# Predictions of a model fitted to DFT for known or invented materials

Calculations on the interface between Hf₀.₇Al₀.₃O₁.₈₅ and monolayer WS₂ with ML-r2SCAN with hybrid band edges (remark: a learned potential made the glass; this method failed a lab check) yield an Ec(Hf₀.₇Al₀.₃O₁.₈₅) - Ec(WS₂) of 1.96 eV. With ML-r2SCAN with hybrid band edges, we obtain for the interface between P₀.₆Sr₀.₄O₁.₉ and 4H-SiC (remark: a learned potential made the glass; this method failed a lab check) an Ec(P₀.₆Sr₀.₄O₁.₉) - Ec(4H-SiC) of 3.03 eV. Calculations on the interface between SiO₁.₄₅N₀.₃₆ and SiGe with ML-r2SCAN with hybrid band edges (remark: a learned potential made the glass; this method failed a lab check) yield an Ec(Si₁O₁.₄₅N₀.₃₆) - Ec(SiGe) of 3.24 eV. With ML-r2SCAN with hybrid band edges, we obtain for the interface between Nb₀.₈Nd₀.₂O₂.₃ and GaN (remark: a learned potential made the glass; this method failed a lab check; 4f levels left out) an Ec(Nb₀.₈Nd₀.₂O₂.₃) - Ec(GaN) of 1.01 eV.